BaSi₂O₂N₂ [Cmc2₁]
functional: ML-r²SCAN
hole mass: 2.03 m_e